Estimates for ideal, clean interfaces

ML-r2SCAN+rVV10 run on VTc (110) covered by YNi2 (100) finished: work per unit area to separate the interface into two free surfaces = 3.92 J m⁻²
ML-r2SCAN+rVV10 run on Fm-3m PbF2(111) on Cmm2 V2MoO8(010) finished: work per unit area to separate the interface into two free surfaces = 0.86 J m⁻²
ML-r2SCAN+rVV10 run on Bi2Ru2O7 (100) covered by IrO2 (110) finished: work per unit area to separate the interface into two free surfaces = 1.71 J m⁻²
ML-r2SCAN+rVV10 run on MgGeP2 (100) covered by Ti3AlC (111) (remark: this method failed a lab check: work of separation) finished: work per unit area to separate the interface into two free surfaces = 3.01 J m⁻²
ML-r2SCAN+rVV10 run on I41md NbAs(001) on P63/mcm Ti5Si3(10-10) finished: work per unit area to separate the interface into two free surfaces = 4.49 J m⁻²
ML-r2SCAN+rVV10 run on CoAl (110)/C-terminated tungsten carbide-structured WC (0001) (remark: this method has passed no lab check, and failed one on pairs that react) finished: reversible work per unit area to separate the interface into two free surfaces = 5.59 J m⁻²
ML-r2SCAN+rVV10 run on Pm-3m ErMg(111) on Pnnm Pd2B(010) finished: work per unit area to separate the interface into two free surfaces = 3.54 J m⁻²
ML-r2SCAN+rVV10 run on RuAl(110) on TiSi(110) (FeB structure) (remark: this method has passed no lab check, and failed one on pairs that react) finished: reversible work per unit area to separate the interface into two free surfaces = 3.57 J m⁻²
ML-r2SCAN+rVV10 run on TaNi3 (010) covered by Mg (10-10) finished: work per unit area to separate the interface into two free surfaces = 3.39 J m⁻²
ML-r2SCAN+rVV10 run on polar orthorhombic ZrO2 (100) covered by RbBr (100) finished: work per unit area to separate the interface into two free surfaces = 0.54 J m⁻²
ML-r2SCAN+rVV10 run on InGaAs2 (100) [zincblende (110)] covered by Sc5Si3 (10-10) (remark: this method failed a lab check: work of separation) finished: work per unit area to separate the interface into two free surfaces = 2.17 J m⁻²
ML-r2SCAN+rVV10 run on BAs (111)B covered by Zn (0001) (remark: this method failed a lab check: work of separation) finished: work per unit area to separate the interface into two free surfaces = 1.75 J m⁻²
ML-r2SCAN+rVV10 run on Bi2O3 (010) covered by Mo2GaC (10-12) (remark: this method failed a lab check: work of separation) finished: work per unit area to separate the interface into two free surfaces = 1.45 J m⁻²
ML-r2SCAN+rVV10 run on C2/m Ni3Sn4(20-1) on I-42m V3S(101) finished: work per unit area to separate the interface into two free surfaces = 2.76 J m⁻²
ML-r2SCAN+rVV10 run on Ca2Sn (001) covered by Mo (110) (remark: this method failed a lab check: work of separation) finished: work per unit area to separate the interface into two free surfaces = 2.19 J m⁻²
ML-r2SCAN+rVV10 run on BeS (100) covered by AlF3 (01-12) finished: work per unit area to separate the interface into two free surfaces = 1.51 J m⁻²
ML-r2SCAN+rVV10 run on PtF4 (110) covered by Mo (110) (remark: this method failed a lab check: work of separation) finished: work per unit area to separate the interface into two free surfaces = 4.28 J m⁻²
ML-r2SCAN+rVV10 run on LaZn5 (10-10) covered by IrGe (011) finished: work per unit area to separate the interface into two free surfaces = 3.03 J m⁻²
ML-r2SCAN+rVV10 run on SrZn2P2 (0001) covered by VRh3 (111) (remark: this method failed a lab check: work of separation) finished: work per unit area to separate the interface into two free surfaces = 2.41 J m⁻²
ML-r2SCAN+rVV10 run on Ta2GaC (0001) covered by PdTe2 (0001) finished: work per unit area to separate the interface into two free surfaces = 2.74 J m⁻²
ML-r2SCAN+rVV10 run on In (101)/V-terminated A15-structured V3Si (111) (remark: this method has passed no lab check, and failed one on pairs that react) finished: reversible work per unit area to separate the interface into two free surfaces = 2.89 J m⁻²
ML-r2SCAN+rVV10 run on SrPd2 (100) covered by ZrTe (11-20) finished: work per unit area to separate the interface into two free surfaces = 1.85 J m⁻²
ML-r2SCAN+rVV10 run on P63/mmc Co(10-11) on R-3m KLaTe2(10-14) (remark: this method failed a lab check: work of separation) finished: work per unit area to separate the interface into two free surfaces = 1.4 J m⁻²
ML-r2SCAN+rVV10 run on Ba2PbO4 (110) covered by SrTiO3 (100) finished: work per unit area to separate the interface into two free surfaces = 1.42 J m⁻²
ML-r2SCAN+rVV10 run on Mg2SiO4 (100) covered by Cu2CdSiS4 (110) finished: work per unit area to separate the interface into two free surfaces = 0.84 J m⁻²
ML-r2SCAN+rVV10 run on BaTe (100) covered by ZrTe2 (0001) (remark: this method failed a lab check: work of separation) finished: work per unit area to separate the interface into two free surfaces = 0.37 J m⁻²
ML-r2SCAN+rVV10 run on Pm-3m ZrRh3(111) on P63/mmc GaS(0001) (remark: this method failed a lab check: work of separation) finished: work per unit area to separate the interface into two free surfaces = 1.35 J m⁻²
ML-r2SCAN+rVV10 run on Pd (001)/C40-structured TaSi2 (0001) (remark: this method has passed no lab check, and failed one on pairs that react) finished: reversible work per unit area to separate the interface into two free surfaces = 4.62 J m⁻²
ML-r2SCAN+rVV10 run on RuAl (110)/TiSi2 (111) (C54 type) (remark: this method has passed no lab check, and failed one on pairs that react) finished: reversible work per unit area to separate the interface into two free surfaces = 3.63 J m⁻²
ML-r2SCAN+rVV10 run on Zr(0001) on MgO(001) (rock salt structure) (remark: this method failed a lab check: a work of adhesion's change between two substrates) finished: reversible work per unit area to separate the interface into two free surfaces = 1.31 J m⁻²
ML-r2SCAN+rVV10 run on Na3Sb (0001) covered by MgB2 (10-11) (remark: this method failed a lab check: work of separation) finished: work per unit area to separate the interface into two free surfaces = 0.73 J m⁻²
ML-r2SCAN+rVV10 run on Ca (110) covered by Ti2N (111) finished: work per unit area to separate the interface into two free surfaces = 1.71 J m⁻²